A fitted model's guesses (not calculations)

Formula	Space group	Method	Static relative permittivity
PbS3Zr	Pnma	ML-r²SCAN and r²SCAN+rVV10	34
C32H26CuN8O10	P-1	ML-r²SCAN and r²SCAN+rVV10	4.2
BaMgO6Pt2	C2/c	ML-r²SCAN+U and HSE06	10
ZnCrO4	C2/m	ML-r2SCAN	11
MgNd2O6Pu	P21/c	ML-r²SCAN and HSE06	19
CCrPbS4Se	P21	ML-r²SCAN+rVV10 and PBEsol+U	20
BaFe2O4	Pnma	ML-r2SCAN	25
CsI3Rb	Pm	ML-r²SCAN and r²SCAN+rVV10	6.5
CaMoO4	R3c	ML-r2SCAN	9
CdF6Pd	R-3	ML-r²SCAN and HSE06	5.4
F6Pd2Pt	R-3	ML-r²SCAN and r²SCAN+rVV10	6.0
Ga5La3O12	Ia-3d	ML-r2SCAN	14
Cd2Li3O6Sb	Fddd	ML-r2SCAN	20
MgHgZn2O4	I-42m	ML-r2SCAN	12
BeCu2O3	Pmmn	ML-r²SCAN+U+rVV10, with HSE06's ε∞	9
GaGe4Rb12S18V	Cm	ML-r²SCAN and r²SCAN+rVV10	7